Formula  Space group  System  Theory  Result
orthorhombic MoRh  Cmcm  (111) surface plane  ML-r²SCAN  H adsorption energy (r2SCAN) -0.86 eV
orthorhombic La$_2$Cu$_3$Ga  Imm2  (010) surface plane  an ML model of the study of adsorption in HSE06+D4 (starting from r2SCAN's structures)  adsorption energy E$_{ads}$ of CO calculated using HSE06 with the D4 dispersion correction -1.84 eV
tetragonal ScCr$_3$C$_4$  I4/mmm  (001) surface plane  ML-RPBE  E$_{ads}$ of OH (RPBE) -0.32 eV
tetragonal lithium aluminum telluride  I$\bar{4}$2d  (110) surface plane  an ML model of the study of adsorption in HSE06 (starting from r2SCAN+rVV10's structures)  S adsorption energy (HSE06) 0.12 eV
hexagonal Ta$_4$Nb$_2$C$_3$S$_6$  P$\bar{6}$m2  (10$\bar{1}$2) surface plane  ML-BEEF-vdW, on RPBE's structures  BEEF-vdW-computed energy of adsorption for OOH 2.56 eV
rhombohedral Zr$_5$Ti$_3$N$_2$  R$\bar{3}$m  (10$\bar{1}$10) surface plane  ML-BEEF-vdW, on RPBE's structures  adsorption energy ΔE_N calculated with the BEEF-vdW functional -3.42 eV
orthorhombic Hf$_2$P$_3$  Cmcm  (131) surface plane  an ML model of the study of adsorption in HSE06 (starting from r2SCAN's structures)  O adsorption energy (HSE06) -1.04 eV
orthorhombic Ta$_4$Ru$_3$Fe  Pmmm  (001) surface plane  ML-r²SCAN  H adsorption energy (r2SCAN) -0.86 eV
rhombohedral Nd$_5$N$_2$S$_2$  R$\bar{3}$m  (0001) surface plane  ML-RPBE  DFT (RPBE) adsorption energy for Cl* -2.94 eV
Pd13V3  Amm2  (010) surface  an ML model of the study of adsorption in HSE06 (starting from r2SCAN's structures)  ΔE$_{ads}$(OH) at the HSE06 level 0.04 eV
cubic Cu$_6$FeO$_8$  Fm$\bar{3}$m  (100) surface plane  ML-RPBE  E$_{ads}$ of CO (RPBE) -0.50 eV
orthorhombic Pt$_3$S$_4$  Cmmm  (201) surface plane  an ML model of the study of adsorption in HSE06+D4 (starting from r2SCAN's structures)  adsorption energy ΔE_H calculated with HSE06+D4 -0.47 eV
tetragonal ThWB  P4/nmm  (001) surface plane  an ML model of the study of adsorption in HSE06 (starting from r2SCAN's structures)  O adsorption energy (HSE06) -2.59 eV
tetragonal TaCo$_2$Au  P4/mmm  (111) surface plane  ML-RPBE  DFT (RPBE) adsorption energy for H* -0.60 eV
Ni5Rh4Cu  C2/m  (001) surface  ML-r²SCAN  ΔE$_{ads}$(OOH) at the r²SCAN level 3.17 eV
Ni6Zn2CN  P4/mmm  (001) surface  ML-RPBE  DFT (RPBE) adsorption energy for H* -0.30 eV
orthorhombic NaBaSi  Cmcm  (111) surface plane  an ML model of the study of adsorption in HSE06+D4 (starting from r2SCAN's structures)  adsorption energy E$_{ads}$ of CO calculated using HSE06 with the D4 dispersion correction -1.00 eV
TiZn4Sn2Ge  Fmm2  (100) surface  an ML model of the study of adsorption in HSE06 (starting from r2SCAN's structures)  N adsorption energy (HSE06) -0.61 eV
orthorhombic La$_3$Sr$_4$Sb$_4$  Immm  (121) surface plane  ML-RPBE  DFT (RPBE) adsorption energy for N* -1.98 eV
orthorhombic zirconium sesquioxide  Fdd2  (100) surface plane  an ML model of the study of adsorption in HSE06 (starting from r2SCAN's structures)  H adsorption energy (HSE06) -0.87 eV
cubic Pt$_3$Co  Pm$\bar{3}$n  (100) surface plane  ML-r²SCAN  ΔE$_{ads}$(H$_2$O) at the r²SCAN level -0.54 eV
orthorhombic AuSn  Cmcm  (111) surface plane  ML-r²SCAN  S adsorption energy (r2SCAN) -0.37 eV
tetragonal HfRuIr$_6$  P4/mmm  (111) surface plane  ML-r²SCAN  N adsorption energy (r2SCAN) -1.08 eV
hexagonal LuPdFe  P$\bar{6}$2m  (11$\bar{2}$1) surface plane  ML-r²SCAN  ΔE$_{ads}$(CO) at the r²SCAN level -2.10 eV
monoclinic La$_2$Co$_2$Pt$_2$GaAs$_3$  C2  (010) surface plane  an ML model of the study of adsorption in HSE06 (starting from r2SCAN's structures)  C adsorption energy (HSE06) 3.25 eV
CaB  R-3m  (0001) surface  ML-r²SCAN  H adsorption energy (r2SCAN) -0.85 eV
tetragonal LaMgPdSn$_2$  I$\bar{4}$m2  (100) surface plane  ML-r²SCAN  O adsorption energy (r2SCAN) -1.82 eV
quaternary Heusler VFeCoSi  -  (111) surface plane  ML-RPBE  DFT (RPBE) adsorption energy for H* -0.64 eV
zinc-blende magnesium oxide  -  (211) surface plane  ML-RPBE  DFT (RPBE) adsorption energy for H* 0.32 eV
monoclinic MgTaNbO$_6$  Cm  (010) surface plane  an ML model of the study of adsorption in HSE06 (starting from r2SCAN's structures)  H adsorption energy (HSE06) -0.57 eV
monoclinic YZr$_2$C$_3$  C2/m  (131) surface plane  ML-RPBE  DFT (RPBE) adsorption energy for N* -1.26 eV
orthorhombic tetraindium tritelluride  Pnnm  (010) surface plane  an ML model of the study of adsorption in HSE06+D4 (starting from r2SCAN+rVV10's structures)  adsorption energy ΔE_S calculated with HSE06+D4 0.07 eV